Machine-learning estimates, not calculations

ML-predicted HSE06 gives the As-on-N substitution paired with Si on the Al sublattice at nearest-neighbour distance in wurtzite AlN (space group P63mc) a binding energy for As_N(+2) + Si_Al(+1) → As_N–Si_Al(+3) of -0.85 eV.
ML-estimated HSE06 gives a carbon interstitial beside an antimony vacancy in zinc-blende GaSb (space group F-43m) (remark: shallow levels aren't counted) a +1/-1 level, VBM-referenced of 0.4 eV.
estimated r2SCAN gives the Lu interstitial with charge +1 in Si2N2O (orthorhombic) an energy barrier for diffusion (excluding formation) of 1.18 eV.
estimated HSE06 predicts that an interstitial Cu atom in the first coordination shell of substitutional P on the Si site in diamond cubic Si has a binding energy (positive if they attract) (between neutral defects) of 0.45 eV.
surrogate HSE06 predicts that a single Na atom replacing Si as a nearest neighbour of the Mo_Si substitutional defect in zircon, ZrSiO4 (remark: shallow levels aren't counted) has a +3/+2 level below the conduction band minimum of 5.94 eV.
estimated HSE06 predicts that a nearest-neighbor pair of a beryllium interstitial and substitutional phosphorus on the oxygen sublattice in monoclinic HfO2 (space group P21/c) has a binding energy of the pair in charge state +1 of 1.26 eV.
ML-predicted r2SCAN gives interstitially diffusing Mn [+1] in rhombohedral LaAlO3 a hopping barrier for long-range diffusion of 1.52 eV.
ML-predicted HSE06 predicts that a pair made of an interstitial vanadium atom and a carbon-for-oxygen substitution in θ-Al2O3 (space group C2/m, no. 12) has a binding energy (positive if they attract) (C_O(+3) + vanadium_i(+2) → C_O–vanadium_i(+5)) of -1.68 eV.